Approximate values from a learned model for materials that may not exist

ML-r²SCAN with HSE06's shift run on amorphous Ge17P58S25 (remark: a learned potential made the glass; this method failed a lab check) finished: predicted optical band gap (Tauc) = 1.38 eV
ML-r²SCAN run on Na2La2Ag(BO3)3 in Amm2 finished: ΔEf = -2.71 eV/atom
ML-r²SCAN+rVV10 with HSE06 band edges run on monolayer PdS2 on Ni(100) (remark: this method failed a lab check) finished: n-type Schottky barrier height = 0.80 eV
ML-r²SCAN run on Be2(TlS3)F in R-3c finished: incompressibility = 56 GPa
ML-r²SCAN run on Fe2NiAgS2 in P-6m2 finished: plasma energy = 2.15 eV
ML-r²SCAN+rVV10 with HSE06 band edges run on GaP(110)/KH(100) heterojunction finished: barrier height for holes going from GaP to KH = 0.51 eV
ML-r²SCAN run on Y-Cu-Al compound YCu3Al8 in R3m finished: predicted energy band gap = 0.00 eV
ML-r²SCAN run on interface between NbIr3 and In2AsP(110) finished: interfacial energy γ = 1.14 J m⁻²